Surrogate-model predictions

formula	space group	case	theory	remark	result
α-quartz SiO2	-	B occupying one Si site and a single Hf atom replacing Si side by side	surrogate HSE06	shallow levels aren't counted	thermodynamic 0/-1 level above the valence band 2.1 eV
polar orthorhombic HfO2	-	V_Hf defect and Se at a site normally held by O side by side	ML-HSE06	shallow levels aren't counted	distance of the -2/-4 level below the conduction band 2.89 eV
SiC	P63mc	substitutional Mo on the Si sublattice diffusing with a Si vacancy in the +1 charge state, 4H	estimated r2SCAN	-	activation energy for migration 5.19 eV
2H-AlN	-	Lu at a site normally held by Al paired with one P atom in place of a host Al atom at nearest-neighbour distance	ML-HSE06	shallow levels aren't counted	location of ε(0/-2) above the valence band edge 4.86 eV
monoclinic ZrO2	P21/c	nearest-neighbor pair of Zr replacing an O atom and Sr substituting for Zr	ML-HSE06	-	binding energy (positive if they attract) (Fermi level at the conduction band's bottom) 0.04 eV
diamond cubic Si	-	Pd on Si's site next to Zn on Si's site	estimated HSE06	-	binding energy, neutral complex from neutral partners 1.97 eV
Al2O3	-	interstitial Sr atom in the +2 charge state, θ-phase	ML-predicted HSE06	-	rate-limiting migration barrier 1.06 eV
wurtzite GaN	-	1NN complex of C at a site normally held by N with Na substituting for Ga	surrogate HSE06	shallow levels aren't counted	transition level above valence band (-1/-2) 1.43 eV
Sc2O3	Ia-3	W interstitial [+2], bixbyite	ML-HSE06	-	rate-limiting migration barrier 2.43 eV
bixbyite In2O3	-	S_O-Ti_In complex	estimated HSE06	shallow levels aren't counted	transition level above valence band (+7/+5) 0.53 eV
rutile SnO2	P42/mnm	nearest-neighbor pair of a V_Sn vacancy and a W_Sn substitution	surrogate HSE06	-	complex binding energy, W_Sn(+2) + v_Sn(0) → W_Sn–v_Sn(+2) 1.33 eV
C	Fd-3m	nearest-neighbour configuration of B at a site normally held by C and one Ag atom in place of a host C atom	ML-estimated HSE06	-	binding energy for Ag_C(0) + B_C(-1) → Ag_C–B_C(-1) 1.1 eV